Surrogate-model predictions

Task: estimate the surrogate DFT-HSE06 result for Mn_i-Li_Al in alpha-aluminum oxide.
Answer: pairing energy for Li_Al^{-2} + Mn_i^{+3} -> (Li_Al-Mn_i)^{+1} (positive = bound) 3.6 eV

Q: What does ML-estimated DFT-HSE06 give for Be on Si's site next to Hf on Si's site in β-Si3N4 (P63/m)?
A: The pairing energy for neutral pair from neutral constituents (positive = bound) is 0.71 eV.

Task: estimate the ML-DFT-HSE06 result for Ti_Hf-Te_O in monoclinic hafnia.
Answer: pairing energy for neutral pair from neutral constituents (positive = bound) 1.09 eV

Task: estimate the ML-DFT-HSE06 result for W_Zn-Ga_S in zinc-blende ZnS (F-43m, #216).
Answer: pairing energy for EF at midgap (positive = bound) 1.85 eV

Task: estimate the ML-predicted DFT-HSE06 result for Te_N-Sc_Al in aluminum nitride (AlN).
Answer: pairing energy for Sc_Al^{0} + Te_N^{0} -> (Sc_Al-Te_N)^{0} (positive = bound) 0.54 eV

Task: estimate the ML-estimated DFT-HSE06 result for P_Si-Mg_Hf in hafnon (hafnium orthosilicate).
Answer: pairing energy for Mg_Hf^{-2} + P_Si^{-1} -> (Mg_Hf-P_Si)^{-3} (positive = bound) -0.16 eV

Q: What does ML-estimated DFT-HSE06 give for Mn_i-N_Si in zinc-blende Si0.5Ge0.5 (F-43m, #216) (an ordered alloy)?
A: The pairing energy for neutral pair from neutral constituents (positive = bound) is 1.81 eV.

Q: What does ML-estimated DFT-HSE06 give for Ta_Sc-C_O in bixbyite scandia?
A: The pairing energy for neutral pair from neutral constituents (positive = bound) is 5.05 eV.